Surrogate-model predictions

[ML-predicted r2SCAN+rVV10] TiAl(101) on TiSi2(111) (C54 structure) (remark: this method has passed no lab check, and failed one on pairs that react): W_sep = 3 J/m^2
[ML-predicted r2SCAN+rVV10] film of ZrSi (001) [Cmcm] on Pd2B (101) [Pnnm]: W_sep = 3.28 J/m^2
[ML-predicted r2SCAN+rVV10] film of MoB (001) [I41/amd] on SrTe (100) [Fm-3m] (remark: this method failed a lab check: work of separation): W_sep = 0.88 J/m^2
[ML-predicted r2SCAN+rVV10] film of RuO2 (110) [P42/mnm] on NdZn (111) [Pm-3m]: W_sep = 4.11 J/m^2